Machine-learning estimates, not calculations

formula, method, remark, ideal work of separation [J/m2]
V (100) covered by YZn (110), ML-r2SCAN+rVV10, -, 3.1
Zr3Te (110) covered by In (110), ML-r2SCAN+rVV10, -, 2.93
NaBr (100) covered by YB4 (100), ML-r2SCAN+rVV10, this method failed a lab check: work of separation, 0.72
In2O3 (100) covered by Rb2PtCl6 (100), ML-r2SCAN+rVV10, -, 0.42
P63/mmc Sr(10-11) on P4mm BaTiO3(100), ML-r2SCAN+rVV10, this method failed a lab check: work of separation, 2.51
SrMg2As2 (10-11) covered by K2PtCl4 (201), ML-r2SCAN+rVV10, -, 0.29
PbI2 (0001) covered by V2AlC (0001), ML-r2SCAN+rVV10, this method failed a lab check: work of separation, 1.25
AlN (11-20) covered by Nb5B6 (010), ML-r2SCAN+rVV10, this method failed a lab check: work of separation, 2.63
Ag3PO4 (110) covered by NdMg2 (110), ML-r2SCAN+rVV10, this method failed a lab check: work of separation, 3.34
NaErS2 (0001) covered by ZnSnP2 (110), ML-r2SCAN+rVV10, -, 0.28
BaH2 (100) covered by Ru4Si3 (001), ML-r2SCAN+rVV10, this method failed a lab check: work of separation, 1.91
Ge2ON2 (100) covered by As2S3 (010), ML-r2SCAN+rVV10, -, 1
AlInAs2 (100) [zincblende (110)] covered by Nb2Se (100), ML-r2SCAN+rVV10, this method failed a lab check: work of separation, 1.03
SnO2 (110) covered by Ru (0001), ML-r2SCAN+rVV10, this method failed a lab check: work of separation, 1.95
Nb2O5 (001) covered by AgAlO2 (11-20), ML-r2SCAN+rVV10, -, 1.35
Fm-3m Co2MnAl(111) on Pnma Sr2Ge(100), ML-r2SCAN+rVV10, this method failed a lab check: work of separation, 1.87
LiZnN (100) covered by NbAs (001), ML-r2SCAN+rVV10, this method failed a lab check: work of separation, 2.61
Nb2Se3 (10-1) covered by TaRu (110), ML-r2SCAN+rVV10, -, 1.88
Na (110) covered by PtIn2 (111), ML-r2SCAN+rVV10, -, 1.18
Fm-3m Al(110) on I4/mmm Pt2Si(101), ML-r2SCAN+rVV10, -, 2.73
SrZnO2 (100) covered by HfRu (100), ML-r2SCAN+rVV10, this method failed a lab check: work of separation, 2.23
IrO2 (110) covered by Ni3Ge (100), ML-r2SCAN+rVV10, -, 3.28
Fm-3m Ni(111) on P4/nmm PbBrF(001), ML-r2SCAN+rVV10, this method failed a lab check: work of separation, 0.64
TaN (11-20) [P-6m2] covered by Ti3Al (20-21), ML-r2SCAN+rVV10, -, 4.56
PbSe (111) covered by CoSi (100), ML-r2SCAN+rVV10, this method failed a lab check: work of separation, 1.02
K2O (111) covered by AgScSe2 (10-10), ML-r2SCAN+rVV10, -, 0.42
BiO2 (111) covered by TaP (103), ML-r2SCAN+rVV10, this method failed a lab check: work of separation, 3.12
R-3 Ba2BiSbO6(11-20) on F-43m SiC(110), ML-r2SCAN+rVV10, -, 2.09
HfRu (111) covered by Ir2Si (001), ML-r2SCAN+rVV10, -, 4.79
Bi4Ge3O12 (100) covered by HoHg (110), ML-r2SCAN+rVV10, this method failed a lab check: work of separation, 2.66
Pb(111) on Ti2N(101) (anti-rutile structure), ML-r2SCAN+rVV10, "this method has passed no lab check, and failed one on pairs that react", 1.99
Fm-3m CdF2(111) on P63/mmc Na3P(10-10), ML-r2SCAN+rVV10, -, 0.92